Machine-learning estimates, not calculations

| Crystal | Functional | Remark | Work of separation [J/m²] |
|---|---|---|---|
| cubic AgBr(100) with a rhombohedral MoB2(10-14) overlayer | estimated r2SCAN+rVV10 | this method failed a lab check: work of separation | 1.15 |
| Ca-terminated CaTiO3(010)–Cu(001) interface | estimated r2SCAN+rVV10 | this method failed a lab check: a work of adhesion's change between two substrates | 0.95 |
| hexagonal ZnS(10-10) [4H polytype] with a rhombohedral RbHoSe2(0001) overlayer | estimated r2SCAN+rVV10 | - | 0.22 |
| Fddd TiSi2(001) on Fm-3m YSe(100) | estimated r2SCAN+rVV10 | - | 1.77 |
| Im-3m Cs(111) on R-3c Ga2O3(0001) | estimated r2SCAN+rVV10 | this method failed a lab check: work of separation | 1.41 |
| I4/mmm Pt2Si(112) on R-3m RbTmO2(10-11) | estimated r2SCAN+rVV10 | this method failed a lab check: work of separation | 0.78 |
| PdSi(111)–Rh(001) interface | estimated r2SCAN+rVV10 | this method has passed no lab check, and failed one on pairs that react | 4.41 |
| orthorhombic BiTi8O7(010) with a cubic TbHg(111) overlayer | estimated r2SCAN+rVV10 | - | 2.05 |
| trigonal Te(10-10) with a hexagonal Zn(0001) overlayer | estimated r2SCAN+rVV10 | this method failed a lab check: work of separation | 0.53 |
| hexagonal GaN(0001)B with a cubic SrTl(111) overlayer | estimated r2SCAN+rVV10 | this method failed a lab check: work of separation | 2.62 |
| orthorhombic Ag2SiO3(001) with a tetragonal NbTe4(100) overlayer | estimated r2SCAN+rVV10 | this method failed a lab check: work of separation | 0.99 |
| cubic YbHg(100) with an α-Ga(111) overlayer | estimated r2SCAN+rVV10 | - | 2.29 |
| Ce(111) on Zr-ended ZrB2(0001) (aluminium diboride structure) | estimated r2SCAN+rVV10 | this method has passed no lab check, and failed one on pairs that react | 2.96 |
| trigonal NiTe2(0001) with an orthorhombic NiGe(101) overlayer | estimated r2SCAN+rVV10 | - | 1.48 |
| cubic Mo3Ga(110) with a face-centered cubic Th(110) overlayer | estimated r2SCAN+rVV10 | - | 3.8 |
| α-Ti3AlC2(0001) with a C49 ZrSi2(010) overlayer | estimated r2SCAN+rVV10 | - | 5.2 |